These notes report only estimates from a machine-learned model of what the named methods would give, not calculations or measurements. Some random noise has been added.

Note on SiGe containing one Ni atom in place of a host Ge atom and F at a site normally held by Si as nearest neighbours: binding energy (drop in energy from two distant neutral defects to one neutral pair) with estimated HSE06 is about 1.4 eV.
The estimated HSE06 neutral-pair binding energy for a pair of adjacent defects in SiGe (F-43m) comprising a single In atom replacing Ge and a single Au atom replacing Ge is 0.4 eV.
Checked the estimated HSE06 overall cluster binding energy (all species neutral, positive when more stable than the fully separated parts) for a dopant-vacancy complex of composition Ga3PV in silicon and got 5.3 eV.
For reference, the estimated HSE06 pair binding energy for substitutional H immediately neighbouring the S interstitial in Ge (Fd-3m) (remark: all defects neutral) is 2.5 eV.
We consider Al at an interstitial site in the first coordination shell of B occupying one Ge site in Ge, for which the estimated HSE06 pair dissociation energy (energy needed to split the neutral pair into isolated neutral defects) is 1.2 eV.
Our estimated HSE06 estimate of the neutral-pair binding energy for the nearest-neighbour pair of interstitial Sc and the Y_Ge substitutional defect in SiGe, ordered as zinc blende (the real alloy is random) is 2.50 eV.
Our estimated HSE06 estimate of the neutral-pair binding energy (positive when the pair is more stable than its separate neutral parts) for silicon containing the Ru-on-Si substitution and the Si monovacancy as nearest neighbours is about 2.5 eV.
Within the estimated HSE06 approximation, the association energy (energy released on pairing, with all species neutral) for a defect pair in silicon with the Ru_i defect next to Re on a host lattice site takes the value about 1.44 eV.
In this work, the pairing energy (isolated neutral defects minus neutral pair, positive if bound) for SiGe, ordered as zinc blende (the real alloy is random) containing the B-on-Ge substitution and the Cu-on-Si substitution as nearest neighbours at the estimated HSE06 level is about 0.4 eV.
For the pair binding energy (neutral charge states, negative if unbound) for H on a host lattice site immediately neighbouring Bi on the Ge sublattice in Ge (Fd-3m), the estimated HSE06 value is about 1.7 eV.
For a system consisting of germanium containing a single B atom replacing Ge and Cu on a host lattice site as nearest neighbours, the estimated HSE06 binding energy (drop in energy from two distant neutral defects to one neutral pair) is about 0.19 eV.
At the estimated HSE06 level, the neutral binding energy (referenced to the two isolated neutral defects, positive if pairing is favoured) for a single Hf interstitial and Se at a site normally held by Si on neighbouring sites in SiGe, ordered as zinc blende (the real alloy is random) is 1.2 eV.
Estimated HSE06 | B on a host lattice site directly beside the Cl-on-Si substitution in silicon (remark: all defects neutral) | pair binding energy | 1.67 eV
Estimated HSE06 predicts the neutral complex binding energy for Sc on the Si sublattice as a nearest neighbour of Ni at an interstitial site in SiGe (F-43m) to be 1.0 eV.
